* amorphous Se-Te-As-Sb (26 at.% Te, 23 at.% As and 20 at.% Sb, balance Se): an ML model of a learned potential mass density 5.17 g/cm³